At the ML-r²SCAN level, amorphous Au79Fe8B13 (remark: a learned potential made the glass; the modulus is about 15% above a fully relaxed glass's) shows a Young's modulus (Y) of 66 GPa. At the ML-r2SCAN+rVV10 level, amorphous P29Te71 (remark: a learned potential made the glass) shows a Young's modulus (Y) of 20 GPa. At the ML-r2SCAN+rVV10 level, amorphous In62Zn32Ga6 oxide (remark: a learned potential made the glass) shows a Young's modulus (Y) of 105 GPa. According to ML-r2SCAN+rVV10, amorphous Hf76Y24 oxide (remark: a learned potential made the glass) has a Young's modulus (Y) of 141 GPa.